Rough figures, taken from calculations and perturbed at random.

The table lists the approximate r2SCAN (2-/0) thermodynamic transition level above the valence band edge for the (B_Si–P_Si) defect complex in β-trisilicon tetranitride (P6_3/m) as about 3.9 eV.
The approximate HSE06 value of the (+/2+) thermodynamic transition level above the valence band edge for the (Cl_O–Ta_Zr) defect complex in baddeleyite (zirconium(IV) oxide) is about 4.31 eV.
The acceptor ionization energy (-/0) obtained with approximate PBE0 for the (P_Si–V_Si) defect complex in beta-trisilicon tetranitride (remark: the host may rearrange around P_Si–v_Si(0); the host may rearrange around P_Si–v_Si(-1); P_Si–v_Si can rearrange into a lower defect) is about 1.39 eV.
Question: For the (Al_Zr–N_O) defect complex in monoclinic zirconium(IV) oxide (remark: Al_Zr–N_O(+6) has rearranged away from the named sites; Al_Zr–N_O(+6) may not be converged; Al_Zr–N_O(+4) has rearranged away from the named sites), what is the (4+/6+) thermodynamic transition level above the valence band edge in approximate r2SCAN? Answer: about -0.40 eV.
Based on approximate HSE06, the (0/+) thermodynamic transition level above the valence band edge for Be on Al's site next to Ge on Al's site in wurtzite AlN (P63mc) is estimated at about 0.73 eV.
The approximate r2SCAN number for the (2-/-) thermodynamic transition level above the valence band edge of a vacancy of S next to a vacancy of W in 2H-WS2 (P63/mmc) (remark: a lower state of v_S–v_W(-1) may be missing) is about 1.0 eV.
For the (Ge_Si–Mg_Si) defect complex in 4H-carborundum, the acceptor ionization energy (-/0) expected from approximate HSE06 is about 0.63 eV.
For reference, the approximate HSE06 (0/+) thermodynamic transition level above the valence band edge for La_Hf in ferroelectric orthorhombic hafnium(IV) oxide (remark: the host may rearrange around La_Hf(+1)) is 0.56 eV.
Based on approximate r2SCAN, the acceptor ionization energy (-/0) for Mg on Zr's site next to a vacancy of O in monoclinic ZrO2 (P21/c) is estimated at about 3.54 eV.
The approximate HSE06 prediction for the (+/2+) thermodynamic transition level above the valence band edge of the (Al_Zr–Mg_Zr) defect complex in monoclinic zirconium(IV) oxide (remark: the host may rearrange around Al_Zr–Mg_Zr(+2); the host may rearrange around Al_Zr–Mg_Zr(+1)) is 0.68 eV.
Result for the (Fe_Ga–H_i) defect complex in β-gallium sesquioxide (C2/m), approximate r2SCAN level, (+/2+) thermodynamic transition level above the valence band edge: 0.49 eV.
With the approximate HSE06 functional, the (2-/0) thermodynamic transition level above the valence band edge for the (V_As–V_Ga) defect complex in CuAu-type In0.5Ga0.5As (an ordered alloy) works out to 0.54 eV.
The (2-/-) thermodynamic transition level above the valence band edge for the (La_Hf–Si_Hf) defect complex in zircon-type hafnium(IV) silicate, according to approximate r2SCAN, is about 4.6 eV.
With exchange and correlation described by approximate PBE0, the (+/3+) thermodynamic transition level above the valence band edge for N on O's site next to N on O's site in ZrSiO4 (I41/amd) (remark: the host may rearrange around N_O–N_O(+3)) is 1.82 eV.
In this work, the (+/3+) thermodynamic transition level above the valence band edge for the (Al_Zn–V_O) defect complex in indium gallium zinc oxide (InGaZnO4) (P2/m, an ordered alloy) at the approximate HSE06 level is about 2.37 eV.
Method: approximate HSE06; property: (2-/0) thermodynamic transition level above the valence band edge; structure: F on O's site next to N on O's site in alpha-Al2O3 (R-3c); value: 8.1 eV.
